At the ML-r2SCAN meta-GGA level, Cu2Ga2HfSc3 (space group Amm2, #38) shows a room-temperature resistivity of 71 μΩ-cm.

At the ML-r2SCAN meta-GGA level, CTi2Zr (space group P-3m1, #164) shows a room-temperature resistivity of 47 μΩ-cm.

At the ML-r2SCAN meta-GGA level, P2Sc4Si (space group Cmcm, #63) shows a room-temperature resistivity of 71 μΩ-cm.

According to ML-DFT (PBEsol), Pd2SnSr2 (space group Fdd2, #43) has a room-temperature resistivity of 87 μΩ-cm.

According to ML-r2SCAN meta-GGA, ErGe2Ni2 (space group I4/mmm, #139) has a room-temperature resistivity of 21.6 μΩ-cm.

At the ML-r2SCAN meta-GGA level, FeNi3 (space group P4/mmm) shows a room-temperature resistivity of 2.55 μΩ-cm.

According to ML-r2SCAN meta-GGA, Ge2Ta3 (space group P4/mbm, #127) has a room-temperature resistivity of 67 μΩ-cm.

At the ML-r2SCAN meta-GGA level, Ca2ZnInPt (space group R-3) shows a room-temperature resistivity of 31.6 μΩ-cm.